Estimates, from a fitted model

Each compound, then its ML-estimated band gap energy [electron-volts]
VB(SeO4)2 | 2.8
NaSbSeS | 1.5
Tl1.65Cd0.35Mn2O7 (thallium cadmium manganese oxide) | 1.7
Rb2Pb3C3O9F2 | 4.3
Rb2GeHgTe4 | 1.1
Zn2MoO5 (zinc molybdenum oxide) | 3.3
Zn0.32Mn0.68Ga2Se4 (zinc manganese gallium selenide) | 2.5
Ba3LiTa2O9 | 4.3
AgAl0.93Ga0.07Te2 (silver aluminum gallium telluride) | 2.1
WSe0.54Te1.46 | 0.8
Sn0.8Ge0.2S | 1.3
RbYCdSe3 | 2.5
Ba2CoAg2Se1.9S0.1O2 | 1.5
PBr1.88I0.12N | 3.9
NdScSe3 (neodymium scandium selenide) | 1.2
Bi3PO7 | 3.3
LiWNO5 | 3.6
Hg0.05Mn0.95Ga2Se4 (mercury manganese gallium selenide) (space group #82) | 2.5
Sb2SO2 | 2.5
Ga1.6La6.4Sb2S15 | 2.2
GaAsS4 | 2.8
LiHgYO3 | 3.6
RbSr2Ta3O10 | 3.8
LiAl3O5 (lithium aluminum oxide) | 7.8